Calculated results with some random noise added

crystal & space group & system & theory & remark & result \\
\hline
GaN & - & Al-P pair (Al$_{Ga}$–P$_{N}$) & approximate DFT-HSE06 & - & pair binding energy (positive = bound) for E$_{F}$ at midgap -0.33 eV \\
m-HfO$_{2}$ & - & Ca-Lu pair (Ca$_{Hf}$–Lu$_{Hf}$) & approximate DFT-HSE06 & - & pair binding energy (positive = bound) for E$_{F}$ at the CBM -0.74 eV \\
β-Si$_{3}$N$_{4}$ & - & Mg-Si pair (Mg$_{Si}$–Si$_{N}$) & approximate DFT-HSE06 & - & pair binding energy (positive = bound) for Mg$_{Si}^{0}$ + Si$_{N}^{2+}$ + h⁺ → (Mg$_{Si}$–Si$_{N}$)$^{3+}$ 8.82 eV \\
Si & - & Sn-Cl pair (Sn$_{Si}$–Cl$_{i}$) & approximate DFT-HSE06 & Sn_Si–Cl_i(+1) is lower with its parts further apart & pair binding energy (positive = bound) for E$_{F}$ at midgap -0.33 eV \\
beta-Ga2O3 & C2/m & Cl on O's site next to Si on Ga's site & approximate DFT-HSE06 & - & pair binding energy (positive = bound) for Fermi level at the host's own trapped hole's level -1.21 eV \\
α-Al2O3 & R-3c & C on O's site next to interstitial H & approximate DFT-HSE06 & - & pair binding energy (positive = bound) for E$_{F}$ at midgap 2.88 eV \\
4H-SiC & - & Cl-vacancy pair (Cl$_{C}$–V$_{C}$) & approximate DFT-HSE06 & - & pair binding energy (positive = bound) for Cl$_{C}^{2+}$ + V$_{C}^{0}$ → (Cl$_{C}$–V$_{C}$)$^{2+}$ 2.2 eV \\
bixbyite In$_{2}$O$_{3}$ & Ia$\bar{3}$ & W-H pair (W$_{In}$–H$_{i}$) & approximate DFT-HSE06 & - & pair binding energy (positive = bound) for W$_{In}^{3+}$ + H$_{i}^{+}$ → (W$_{In}$–H$_{i}$)$^{4+}$ -0.75 eV \\
monoclinic ZrO$_{2}$ & - & Mg-N pair (Mg$_{Zr}$–N$_{O}$) & approximate DFT-HSE06 & the host may rearrange around N_O(+3) & pair binding energy (positive = bound) for Mg$_{Zr}^{2-}$ + N$_{O}^{3+}$ → (Mg$_{Zr}$–N$_{O}$)$^{+}$ 2.39 eV \\
2H-WSe$_{2}$ & - & Mo-vacancy pair (Mo$_{W}$–V$_{Se}$) & approximate DFT-HSE06 & - & pair binding energy (positive = bound) for neutral pair from neutral constituents 0.55 eV \\
2H-MoS$_{2}$ & - & Nb-Se pair (Nb$_{Mo}$–Se$_{S}$) & approximate DFT-HSE06 & - & pair binding energy (positive = bound) for neutral pair from neutral constituents -0.22 eV \\
GaSb & - & Si-vacancy pair (Si$_{Sb}$–V$_{Sb}$) & approximate DFT-HSE06 & Si_Sb–v_Sb can rearrange into a lower defect; v_Sb can rearrange into a lower defect & pair binding energy (positive = bound) for Si$_{Sb}^{-}$ + V$_{Sb}^{+}$ → (Si$_{Sb}$–V$_{Sb}$)$^{0}$ -0.05 eV \\
CuAu-I ordered In$_{0.5}$Ga$_{0.5}$As & - & C-Si pair (C$_{As}$–Si$_{In}$), an ordered alloy & approximate DFT-HSE06 & C_As–Si_In(0) can rearrange into a lower defect & pair binding energy (positive = bound) for neutral pair from neutral constituents 1.41 eV \\
InGaZnO$_{4}$ & P2/m & Sn-vacancy pair (Sn$_{Ga}$–V$_{Ga}$), an ordered alloy & approximate DFT-HSE06 & v_Ga can rearrange into a lower defect & pair binding energy (positive = bound) for Sn$_{Ga}^{+}$ + V$_{Ga}^{3-}$ → (Sn$_{Ga}$–V$_{Ga}$)$^{2-}$ 1.3 eV \\
zinc-blende GaAs & F-43m & As on Ga's site next to Cu on Ga's site & approximate DFT-HSE06 & - & pair binding energy (positive = bound) for As$_{Ga}^{+}$ + Cu$_{Ga}^{-}$ → (As$_{Ga}$–Cu$_{Ga}$)$^{0}$ 0.99 eV \\
wurtzite BeO & P6$_{3}$mc & H-H pair (H$_{i}$–H$_{i}$) & approximate DFT-HSE06 & - & pair binding energy (positive = bound) for H$_{i}^{-}$ + H$_{i}^{-}$ → (H$_{i}$–H$_{i}$)$^{2-}$ -0.34 eV \\
rutile GeO$_{2}$ & - & N-Si pair (N$_{O}$–Si$_{Ge}$) & approximate DFT-HSE06 & N_O–Si_Ge(+4) has rearranged away from the named sites; the host may rearrange around N_O(+4) & pair binding energy (positive = bound) for N$_{O}^{4+}$ + Si$_{Ge}^{0}$ → (N$_{O}$–Si$_{Ge}$)$^{4+}$ 1.44 eV \\
α-quartz SiO$_{2}$ & P3$_{2}$21 & B-N pair (B$_{Si}$–N$_{O}$) & approximate DFT-HSE06 & - & pair binding energy (positive = bound) for B$_{Si}^{-}$ + N$_{O}^{-}$ → (B$_{Si}$–N$_{O}$)$^{2-}$ -1.66 eV \\
ZnO & - & N-S pair (N$_{O}$–S$_{O}$) & approximate DFT-HSE06 & N_O–S_O can rearrange into a lower defect & pair binding energy (positive = bound) for neutral pair from neutral constituents -0.24 eV \\
2H-WS2 & P63/mmc & vacancy of S next to interstitial H & approximate DFT-HSE06 & - & pair binding energy (positive = bound) for V$_{S}^{0}$ + H$_{i}^{+}$ → (V$_{S}$–H$_{i}$)$^{+}$ 0.94 eV \\
hafnon (HfSiO$_{4}$) & - & Ti-H pair (Ti$_{Hf}$–H$_{i}$) & approximate DFT-HSE06 & - & pair binding energy (positive = bound) for Ti$_{Hf}^{2-}$ + H$_{i}^{-}$ → (Ti$_{Hf}$–H$_{i}$)$^{3-}$ -0.84 eV \\
MgO & - & Ti-vacancy pair (Ti$_{Mg}$–V$_{O}$) & approximate DFT-HSE06 & - & pair binding energy (positive = bound) for Ti$_{Mg}^{0}$ + V$_{O}^{0}$ → (Ti$_{Mg}$–V$_{O}$)$^{0}$ 0.55 eV \\
cubic Y2O3 & Ia-3 & Ca on Y's site next to Si on Y's site & approximate DFT-HSE06 & - & pair binding energy (positive = bound) for neutral pair from neutral constituents 5.15 eV \\
ordered Hf$_{0.5}$Zr$_{0.5}$O$_{2}$ & Pc & H-H pair (H$_{i}$–H$_{i}$), an ordered alloy & approximate DFT-HSE06 & - & pair binding energy (positive = bound) for Fermi level at the host's own trapped hole's level 0.08 eV \\